compound	method	unrelaxed work of separation [J/m²]
monolayer WSe2 on TaS2	ML-r2SCAN+rVV10	0.35
monolayer α-In2Se3 (octahedral In down) on Mo(111)	ML-r2SCAN+rVV10	4.28
iridium(111)–1L tin diselenide interface	ML-r2SCAN+rVV10	2.80
nickel(111)–1L antimonene interface	ML-r2SCAN+rVV10	1.63